Calculated results with some random noise added

At the approximate HSE06 level, the O_i–O_i pair in β-Ga2O3 shows a transition level (0/2+) above E_v of 1 eV.
At the approximate HSE06 level, the Al_Zr–F_O pair in HfZrO4 [No. 7] (ordered mixed crystal) shows an acceptor level (−/0) above E_v of 5.62 eV.
According to approximate HSE06, the B_Ga–B_Ga pair in wurtzite GaN [No. 186] has a pair binding energy (B_Ga^{0} + B_Ga^{0} -> (B_Ga–B_Ga)^{0}, positive if bound) of -0.43 eV.
At the approximate HSE06 level, Al vacancy in θ-Al2O3 [C2/m] shows an acceptor level (−/0) above E_v of 1.86 eV.
According to approximate HSE06, the Mg_Si–C_i pair in 4H-SiC (remark: Mg_Si–C_i can rearrange into a lower defect) has an acceptor level (−/0) above E_v of 1.62 eV.
According to approximate HSE06, the N_O–Sc_Hf pair in monoclinic HfO2 has a pair binding energy (neutral defects, positive if bound) of 1.74 eV.
At the approximate HSE06 level, Ge on Zr's site next to Sc on Zr's site in monoclinic ZrO2 [P21/c] (remark: the host may rearrange around Ge_Zr–Sc_Zr(+1)) shows a donor level (0/+) above E_v of 0.3 eV.